Estimates, from a fitted model

Columns: ML-estimated Debye θ [K]; ML-estimated atomic volume Ω [Å^3]; ML-estimated highest phonon frequency [cm^-1]; ML-estimated thermal conductivity [W/mK]; ML-estimated shear modulus [GPa]
Dy3Ni13B2 | 392 12.7 493 29.8 72
tetragonal LaSrFeTe4 (No. 139) | 175 32 202 0.82 18.0
Ga2Si2Ir | 353 15.7 407 13.1 66
P3Pt | 435 16.6 522 23.0 92
BMg2Pd3 | 296 14.0 545 38.9 45.6
B0.94Li0.06Nb2S | 506 14.1 624 25.0 110
Cd3TeS2 | 188 28 286 3.06 16.7
TaMnGe | 366 14.7 311 5.7 92
cubic C0.86Tc0.14 (No. 229) | 903 8.7 1392 62 177
Sn3ZnPtS6 | 244 22 363 1.35 25.1
Mn2.95Sn1.05 | 289 15.9 233 3.68 41.2
MnAlMg2 | 422 17.6 326 14.6 39.6
Co6Cr6C | 513 10.9 501 4.02 110
ZnZrNi2Sb2 | 310 18.3 242 3.04 49.3
SrPtPd | 228 19.7 196 28.6 45.4
Sn5Pt1.5Ir4.5B2 | 260 16.5 523 14.7 65